Estimates for ideal, clean interfaces

## Mo5Ge3(110)/Au(111) interface
estimated r²SCAN+rVV10 results
work of separation (WoS): 2.97 J/m^2

## CuTe(001)/Ru5Si3(010) interface
estimated r²SCAN+rVV10 results
work of separation (WoS): 1.42 J/m^2

## Ag3Sn(001)/MnO2(110) interface
estimated r²SCAN+rVV10 results
remark: this method failed a lab check: work of separation
work of separation (WoS): 1.37 J/m^2

## Ba3SnO(110)/Y2C(0001) interface
estimated r²SCAN+rVV10 results
work of separation (WoS): 0.63 J/m^2

## Mo(100)/LaZn(110) interface
estimated r²SCAN+rVV10 results
work of separation (WoS): 3.43 J/m^2

## Zr5Si3(10-10)/RuB2(110) interface
estimated r²SCAN+rVV10 results
work of separation (WoS): 4.42 J/m^2

## cubic GeTe(100)/NbRuSb(100) interface
estimated r²SCAN+rVV10 results
work of separation (WoS): 1.96 J/m^2

## BaNb4O6(100)/Ta(110) interface
estimated r²SCAN+rVV10 results
work of separation (WoS): 3.55 J/m^2

## HfTe3(001)/NaHoS2(10-11) interface
estimated r²SCAN+rVV10 results
remark: this method failed a lab check: work of separation
work of separation (WoS): 0.29 J/m^2

## Pm-3n Mo3Ga(111) on P-3m1 Ge2As2Te5(0001)
estimated r²SCAN+rVV10 results
remark: this method failed a lab check: work of separation
work of separation (WoS): 2.86 J/m^2

## I4/mmm HfH2(112) on Fd-3m MgCu2(100)
estimated r²SCAN+rVV10 results
work of separation (WoS): 2.57 J/m^2

## Pm-3m NdCd(111) on Im-3m Ta(110)
estimated r²SCAN+rVV10 results
work of separation (WoS): 2.83 J/m^2

## TiC(100)/LaTe(100) interface
estimated r²SCAN+rVV10 results
work of separation (WoS): 1.39 J/m^2

## F-43m NiMnSb(100) on Pmn21 Ag3PS4(100)
estimated r²SCAN+rVV10 results
remark: this method failed a lab check: work of separation
work of separation (WoS): 1.75 J/m^2

## I4/mcm Pt3Ge(101) on R-3m YOF(0001)
estimated r²SCAN+rVV10 results
remark: this method failed a lab check: work of separation
work of separation (WoS): 0.45 J/m^2

## P-43n Ag3PO4(100) on I41/amd TiO2(112)
estimated r²SCAN+rVV10 results
work of separation (WoS): 0.86 J/m^2

## Im-3m Na(100) on P4/nmm CaHI(001)
estimated r²SCAN+rVV10 results
remark: this method failed a lab check: work of separation
work of separation (WoS): 0.17 J/m^2

## La2O2S(0001)/LiI(111) interface
estimated r²SCAN+rVV10 results
work of separation (WoS): 0.95 J/m^2

## Im-3m W(111) on Pmn21 Ag3AsS4(010)
estimated r²SCAN+rVV10 results
remark: this method failed a lab check: work of separation
work of separation (WoS): 3.12 J/m^2

## TiRu(110)/ZnSnF6(01-12) interface
estimated r²SCAN+rVV10 results
remark: this method failed a lab check: work of separation
work of separation (WoS): 1.65 J/m^2

## P63/mmc Co(0001) on P-3m1 PtTe2(0001)
estimated r²SCAN+rVV10 results
work of separation (WoS): 1.72 J/m^2

## MoSe2(0001)/GaSb(111)A interface
estimated r²SCAN+rVV10 results
work of separation (WoS): 0.27 J/m^2

## Ni2Ge(100)/Hf5Ge3(0001) interface
estimated r²SCAN+rVV10 results
work of separation (WoS): 3.93 J/m^2

## Mo(100)/ThN(100) interface
estimated r²SCAN+rVV10 results
work of separation (WoS): 3.07 J/m^2